NiLa2PdO5 (211) surface (P4/mbm, #127), from the bulk band edges / ML-DFT (r2SCAN) / ionization potential: 4.7 eV
Bi2Fe4O9 (Pbam), (100) surface, from the bulk band edges / ML-hybrid DFT (HSE06) / ionization potential: 5.4 eV
Ce2PrY9Se18 (110) surface (Pmc21, #26), from the bulk band edges / ML-DFT (r2SCAN) (remark: 4f levels left out) / ionization potential: 4.7 eV
ordered Mg0.25Hg0.25Zn0.5Se (101) surface (I-42m, #121), from the bulk band edges / ML-r2SCAN+rVV10 / ionization potential: 6.1 eV
Sr2Lu2O5 (010) surface (Cmc21, #36), from the bulk band edges / ML-hybrid DFT (HSE06) / ionization potential: 6.0 eV
CuAgAu6Se4 (11-1) surface (C2, #5), from the bulk band edges / ML-hybrid DFT (HSE06) / ionization potential: 5.9 eV
Ca3Nb2O8 (110) surface (C2/c, #15), from the bulk band edges / ML-hybrid DFT (HSE06) / ionization potential: 6.1 eV
rhombohedral lacunar spinel GaMo4Se8 (10-14) surface, from the bulk band edges / ML-DFT (r2SCAN) / ionization potential: 5.2 eV